Surrogate-model predictions

ML-predicted hybrid DFT (HSE06) predicts that the V_O–Y_Zn center in wurtzite zinc(II) oxide (remark: shallow levels aren't counted) has an ε(+1/+3) − E_v of 1.13 eV.

surrogate DFT (r2SCAN) gives diffusion of interstitial Fe in monoclinic hafnia (net charge +4) a migration barrier of 2.97 eV.